Approximate values: calculated results with some random noise added.

Approximate r²SCAN segregation energy from bulk Si for Bi in place of Ge or Si at the interface of Ge on Si(110) (1.59×10¹⁴ per cm²): 0.1 eV.
If approximate r²SCAN is used for La at the Hf position adjacent to P at the Si position in hafnon (HfSiO4), the resulting pair binding energy ((La_Hf-P_Si)^{+} formed from La_Hf^{0} + P_Si^{+}, > 0 is attractive) is 0.52 eV.
Approximate HSE06 puts the metastable E_CBM - E(+/0) for P on N's site next to interstitial F in wurtzite GaN (P63mc) at about 1.5 eV.
The approximate r²SCAN number for the segregation energy from bulk Si of Sb_Ge or Sb_Si at the Ge/Si(110) interface (1.59×10¹⁴ cm⁻²) is about 0.08 eV.
The approximate HSE06 prediction for the pair binding energy (neutral pair from neutral constituents, > 0 is attractive) of Sc at the Ga position adjacent to a Ga interstitial in GaN (remark: the host may rearrange around Sc_Ga–Ga_i(0)) is 0.76 eV.
Checked the approximate r²SCAN segregation energy from bulk Si for substitutional As on Ge or Si sites at the Si/Si0.75Ge0.25(001) heterointerface (1.66×10¹⁴ cm⁻²) (remark: the alloy is an ordered stand-in) and got about -0.01 eV.
Approximate r²SCAN+rVV10 with HSE06 band edges | 1L-In2Se3-tet/1L-HfSe3 | conduction-band offset (top layer minus the bottom layer) | 0.64 eV
Method: approximate HSE06; property: pair binding energy ((Se_Si-F_i)^{0} formed from Se_Si^{+} + F_i^{-}, > 0 is attractive); structure: a substitutional Se dopant adjacent to interstitial F in Si; value: about 0.80 eV.
Next is the Ni5Ge3(001)/AlP(110) interface (remark: this method failed a lab check: work of separation), where approximate r²SCAN+rVV10 puts the work of separation at about 1.80 J m-2.
In the case of B at the Si position adjacent to Ge at the Si position in β-Si3N4, the E(0/-) - E_VBM from approximate PBE0 is 1.32 eV.
The entry for the Σ5(210) Rh GB interstitially co-doped with S at position 1 and C at position 2 records the approximate r²SCAN grain boundary segregation energy per defect as about -0.9 eV.
Approximate r²SCAN+rVV10 with HSE06 band edges conduction-band offset (film minus the substrate) for the AgCoO2(0001)/PbO(100) interface: 1.4 eV.
According to approximate r²SCAN, the E_mig along [0 0 1] for Ta interstitial migration in Ga2O3 (C2/m, monoclinic, β-phase, 3+ charge state) (remark: In r2SCAN a form with the displaced host atom further from the guest, or the host further rearranged, lies up to 0.5 eV below the lowest compact form) equals about 1.22 eV.
Evaluating the max. E_TS over solute jumps for vacancy-assisted diffusion of substitutional Ca on In sites in In2O3 (Ia-3, cubic, bixbyite, 4- charge state) (remark: The guest and the vacancy have formal charges of one sign, so they may repel, and be kept together only by the definition) with approximate HSE06 gives about 1.63 eV.
Approximate HSE06 | B at the C position adjacent to B at the C position in β-SiC | pair binding energy ((B_C-B_C)^{-} formed from B_C^{-} + B_C^{0}, > 0 is attractive) | about 0.84 eV
When Fe at the Ga position adjacent to Li at the Ga position in GaN is treated with approximate HSE06, the pair binding energy (neutral pair from neutral constituents, > 0 is attractive) is about 0.54 eV.
With approximate HSE06, the relative energy (Si site in the 3rd Si atomic layer vs. main interface site) for N in place of Ge or Si at the interface of Ge on Si(001) (1.69×10¹⁴ per cm²) (remark: another sort of site lies lower) is 0.06 eV.
